La6Gd2S3O9 [P21]
functional: ML-r2SCAN and HSE06
lattice contribution to the static dielectric constant: 15.5